Predictions of a model fitted to DFT.

[ML-r²SCAN] Tb(SH)₃ (P6₃/m, No. 176): polaron binding energy for electrons = 87 meV
[ML-r²SCAN] NaLa(NH₂)₄ (Cc, No. 9): polaron binding energy for electrons = 129 meV
[ML-r²SCAN] YAgSeO (P2₁, No. 4): polaron binding energy for electrons = 44 meV
[ML-r2SCAN+rVV10 and r2SCAN] TlGaSe₂ (R-3m, No. 166): polaron binding energy for electrons = 15 meV
[ML-r2SCAN+rVV10 and r2SCAN] P₂H₆S₉ (Immm, No. 71): polaron binding energy for electrons = 52 meV
[ML-r2SCAN+U] ZrNb₃O₆ (R-3, No. 148): polaron binding energy for electrons = 189 meV
[ML-r²SCAN] LuS₂ (P2₁/c, No. 14): polaron binding energy for electrons = 28 meV
[ML-r²SCAN] BiAlO₂S (P4mm, No. 99): polaron binding energy for electrons = 59 meV
[ML-r²SCAN] Y₄Sc₂In₂Te₉S₃ (R3, No. 146): polaron binding energy for electrons = 34 meV
[ML-r²SCAN] CsEuZnO₃ (Cmcm, No. 63): polaron binding energy for electrons = 189 meV
[ML-r2SCAN+rVV10 and r2SCAN] SrB2O4 (C2/m): polaron binding energy for electrons = 180 meV
[ML-r2SCAN+rVV10 and r2SCAN] MgAlSbTe (P6₃mc, No. 186): polaron binding energy for electrons = 12 meV
[ML-r2SCAN+rVV10 and r2SCAN] ZnAu₂SiS₄ (I-4, No. 82): polaron binding energy for electrons = 13 meV
[ML-r²SCAN] ScPS₃ (Pna2₁, No. 33): polaron binding energy for electrons = 61 meV
[ML-r²SCAN] GdBi₃O₆ (R-3, No. 148): polaron binding energy for electrons = 145 meV
[ML-r²SCAN] BaGaSnH (P3m1, No. 156): polaron binding energy for electrons = 2 meV
[ML-r²SCAN] Mg₃CrGa₂O₉ (P3m1, No. 156): polaron binding energy for electrons = 269 meV
[ML-r²SCAN] La8HfZr3S20 (Pnma): polaron binding energy for electrons = 57 meV
[ML-r²SCAN] BaCr₃O₁₀ (P2₁/c, No. 14): polaron binding energy for electrons = 281 meV
[ML-r2SCAN+rVV10 and r2SCAN] ordered SbS₂.₅Te₀.₅ (Aem2, No. 39): polaron binding energy for electrons = 28 meV
[ML-r2SCAN+rVV10 and r2SCAN] MgSr2S3 (P-3m1): polaron binding energy for electrons = 76 meV
[ML-r²SCAN] HgZnTi₂O₆ (P1, No. 1): polaron binding energy for electrons = 148 meV
[ML-r²SCAN] Nb₂O₅ (C2/m, No. 12): polaron binding energy for electrons = 174 meV
[ML-r2SCAN+rVV10 and r2SCAN] ZnPSeO2 (C2/m): polaron binding energy for electrons = 74 meV
[ML-r2SCAN+rVV10 and r2SCAN] Ga₂S₃ (P2₁/c, No. 14): polaron binding energy for electrons = 36 meV
[ML-r²SCAN] Cd₂GeAs₂Se₄S₃ (C2, No. 5): polaron binding energy for electrons = 23 meV
[ML-r2SCAN+rVV10 and r2SCAN] ScLaSe₃ (P2₁/m, No. 11): polaron binding energy for electrons = 38 meV
[ML-r²SCAN] Ca₆MoWO₁₂ (P2₁/c, No. 14): polaron binding energy for electrons = 285 meV
[ML-r²SCAN] BaBi(TeO₃)₂Cl (Cmc2₁, No. 36): polaron binding energy for electrons = 199 meV
[ML-r²SCAN] HgSi4C4 (P3m1): polaron binding energy for electrons = 27 meV
[ML-r2SCAN+rVV10 and r2SCAN] Pa2O5 (C2/m): polaron binding energy for electrons = 298 meV
[ML-r²SCAN] YSc₂N₃ (Pnna, No. 52): polaron binding energy for electrons = 48 meV